Estimates for ideal, clean interfaces

fcc Ag(110) deposited on orthorhombic SrGd₂O₄(001)
functional: ML-estimated r2SCAN+rVV10
remark: this method failed a lab check: work of separation
work of separation: 0.9 J/m²

cubic HfRu(100) deposited on cubic LuMg(100)
functional: ML-estimated r2SCAN+rVV10
work of separation: 4.4 J/m²

CsCl-type TmTl(110) deposited on L12 NbRh₃(110)
functional: ML-estimated r2SCAN+rVV10
work of separation: 4 J/m²

Pm-3m ScRh3(111) on Fm-3m Rh2P(110)
functional: ML-estimated r2SCAN+rVV10
work of separation: 3.7 J/m²

Fm-3m TiN(100) on P-4m2 InGaP2(100) [zincblende (110)]
functional: ML-estimated r2SCAN+rVV10
remark: this method failed a lab check: work of separation
work of separation: 0.9 J/m²

R-3 Mo3Te4(10-11) on Fm-3m LiCl(100)
functional: ML-estimated r2SCAN+rVV10
remark: this method failed a lab check: work of separation
work of separation: 0.3 J/m²

I-42m Cu2CdSnTe4(001) on P63mc BeO(10-10)
functional: ML-estimated r2SCAN+rVV10
work of separation: 0.4 J/m²

Fm-3m CsH(110) on I4/mmm CaO2(001)
functional: ML-estimated r2SCAN+rVV10
work of separation: 0.5 J/m²

tetragonal MoSi₂(001) deposited on cubic CsHgF₃(100)
functional: ML-estimated r2SCAN+rVV10
remark: this method failed a lab check: work of separation
work of separation: 2.7 J/m²

hexagonal ScB₂(0001) deposited on cubic TiRu(111)
functional: ML-estimated r2SCAN+rVV10
work of separation: 5.3 J/m²

MAX-phase Ti₂AlN(0001) deposited on half-Heusler ZrCoBi(110)
functional: ML-estimated r2SCAN+rVV10
remark: this method failed a lab check: work of separation
work of separation: 3.6 J/m²

P4/mmm Sr2Nb5O9(001) on P-3m1 Mg3Sb2(0001)
functional: ML-estimated r2SCAN+rVV10
remark: this method failed a lab check: work of separation
work of separation: 1.3 J/m²